crystal	theory	remark	barrier height for electrons going from the first layer to the second layer [eV]
NaTaO3/Ba0.5Ca0.5HfO3 (substrate: SrTiO3(001))	an ML model of a dielectric-dependent hybrid with spin–orbit coupling	this method failed a lab check	1.55
SrZr0.25Sn0.75O3/Ba0.5Sr0.5Zr0.75Sn0.25O3 (substrate: Ba0.5Ca0.5Hf0.75Ge0.25O3(001))	an ML model of a dielectric-dependent hybrid with spin–orbit coupling	this method failed a lab check	0.68
SrHf0.5Ti0.5O3/YInO3 (substrate: KTaO3(001))	an ML model of a dielectric-dependent hybrid with spin–orbit coupling	this method failed a lab check	0.44
YGaO3/Ba0.5Sr0.5Sn0.5Ti0.5O3 (substrate: PbSn0.5Ti0.5O3(001))	an ML model of a dielectric-dependent hybrid with spin–orbit coupling	this method failed a lab check	-0.67
β-Al0.5In0.5GaO3/β-Al0.75In0.25GaO3 (substrate: β-Ga2O3(−201))	an ML model of a dielectric-dependent hybrid with spin–orbit coupling	this method failed a lab check	0.42
La0.5Bi0.5Al0.5Sc0.5O3/Ba0.5Ca0.5ZrO3 (substrate: Ca0.5Pb0.5HfO3(001))	an ML model of a dielectric-dependent hybrid with spin–orbit coupling	this method failed a lab check	0.60
CaSnO3/SrTiO3 (substrate: KNbO3(001))	an ML model of a dielectric-dependent hybrid with spin–orbit coupling	this method failed a lab check	-0.36
AgNbO3/LaAl0.25Lu0.75O3 on PbSnO3(001)	an ML model of a dielectric-dependent hybrid with spin–orbit coupling	this method failed a lab check	3.76
SrZr0.25Ti0.75O3/Ba0.5Ca0.5TiO3 (substrate: KTaO3(001))	an ML model of a dielectric-dependent hybrid with spin–orbit coupling	this method failed a lab check	-0.13
AgNbO3/KTa0.25Nb0.75O3 (substrate: PbTiO3(001))	an ML model of a dielectric-dependent hybrid with spin–orbit coupling	this method failed a lab check	0.02
La0.5Y0.5ScO3/Ba0.5Sr0.5TiO3 (substrate: NdGaO3(001))	an ML model of a dielectric-dependent hybrid with spin–orbit coupling	this method failed a lab check	-2.84
Ba0.5Ca0.5HfO3/LaAl0.75Lu0.25O3 (substrate: LaInO3(001))	an ML model of a dielectric-dependent hybrid with spin–orbit coupling	this method failed a lab check	0.46
LaScO3/Sr0.5Ca0.5Zr0.5Hf0.5O3 on SrTiO3(001)	an ML model of a dielectric-dependent hybrid with spin–orbit coupling	this method failed a lab check	-0.60
Ba0.5Ca0.5Sn0.75Ti0.25O3/KTa0.5Nb0.5O3 (substrate: Ba0.5Ca0.5Sn0.75Ti0.25O3(001))	an ML model of a dielectric-dependent hybrid with spin–orbit coupling	this method failed a lab check	-1.30
KNbO3/AgNbO3 (substrate: Ba0.5Sr0.5TiO3(001))	an ML model of a dielectric-dependent hybrid with spin–orbit coupling	this method failed a lab check	0.04
BaHf0.75Ti0.25O3/AgTaO3 (substrate: AgNbO3(001))	an ML model of a dielectric-dependent hybrid with spin–orbit coupling	this method failed a lab check	-0.51
CaSnO3/BaZr0.5Sn0.5O3 on SrTiO3(001)	an ML model of a dielectric-dependent hybrid with spin–orbit coupling	this method failed a lab check	1.92
β-AlGaO3/β-Al0.75In0.25GaO3 (substrate: β-Al0.75In0.25GaO3(010))	an ML model of a dielectric-dependent hybrid with spin–orbit coupling	this method failed a lab check	-0.57
β-In0.5Ga1.5O3/β-Al0.75In0.5Ga0.75O3 (substrate: β-Al0.75In0.5Ga0.75O3(010))	an ML model of a dielectric-dependent hybrid with spin–orbit coupling	this method failed a lab check	0.45
β-Al0.5In0.25Ga1.25O3/β-Al1.5In0.5O3 on β-Al0.25Ga1.75O3(010)	an ML model of a dielectric-dependent hybrid with spin–orbit coupling	this method failed a lab check	0.57
SrHfO3/PbHf0.5Sn0.5O3 (substrate: BaHf0.75Ti0.25O3(001))	an ML model of a dielectric-dependent hybrid with spin–orbit coupling	this method failed a lab check	-1.92
PbTiO3/AgNbO3 (substrate: LaAlO3(001))	an ML model of a dielectric-dependent hybrid with spin–orbit coupling	this method failed a lab check	-0.53
KTaO3/SrSnO3 (substrate: Ba0.5Ca0.5TiO3(001))	an ML model of a dielectric-dependent hybrid with spin–orbit coupling	this method failed a lab check	0.44
K0.5Na0.5NbO3/K0.5Na0.5TaO3 (substrate: PbHfO3(001))	an ML model of a dielectric-dependent hybrid with spin–orbit coupling	this method failed a lab check	0.59
AgSbO3/Sr0.5Pb0.5SnO3 on K0.5Na0.5NbO3(001)	an ML model of a dielectric-dependent hybrid with spin–orbit coupling	this method failed a lab check	2.37
β-Al0.75Ga1.25O3/β-Al0.25In0.5Ga1.25O3 (substrate: β-Al0.75In0.25GaO3(001))	an ML model of a dielectric-dependent hybrid with spin–orbit coupling	this method failed a lab check	-0.81
β-AlIn0.25Ga0.75O3/β-Al1.5In0.5O3 (substrate: β-Ga2O3(001))	an ML model of a dielectric-dependent hybrid with spin–orbit coupling	this method failed a lab check	0.27
β-Al0.25In0.25Ga1.5O3/β-AlIn0.25Ga0.75O3 on β-Ga2O3(−201)	an ML model of a dielectric-dependent hybrid with spin–orbit coupling	this method failed a lab check	0.52
LaGaO3/LaScO3 (substrate: Ba0.5Pb0.5Zr0.5Ti0.5O3(001))	an ML model of a dielectric-dependent hybrid with spin–orbit coupling	this method failed a lab check	0.80
SrZr0.75Sn0.25O3/LaScO3 (substrate: LaGa0.25Sc0.75O3(001))	an ML model of a dielectric-dependent hybrid with spin–orbit coupling	this method failed a lab check	0.45
K0.5Na0.5Nb0.5Sb0.5O3/KTaO3 on La0.5Bi0.5In0.5Lu0.5O3(001)	an ML model of a dielectric-dependent hybrid with spin–orbit coupling	this method failed a lab check	-0.32
AgNbO3/Ba0.5Sr0.5TiO3 (substrate: Ba0.5Sr0.5Zr0.25Ti0.75O3(001))	an ML model of a dielectric-dependent hybrid with spin–orbit coupling	this method failed a lab check	0.52